Estimates for ideal, clean interfaces

Q: What does ML-r²SCAN+rVV10 give for a Nb(110)/ilmenite-type ZnTiO3(10−14) stack (remark: this method failed a lab check: a work of adhesion's change between two substrates)?
A: The work of separation is 2.7 J/m².